Estimates, from a fitted model

K$_{0.75}$Eu$_{0.25}$ possesses an ML-estimated Young's modulus of 3.6 GPa.
Ti$_{11}$P$_{2}$S$_{4}$Te$_{5}$C$_{20}$ possesses an ML-estimated Young's modulus of 80 GPa.